## PrTi3As2 (space group I4mm), (110) surface
ML-r²SCAN results
O adsorption energy (r2SCAN): -3.4 eV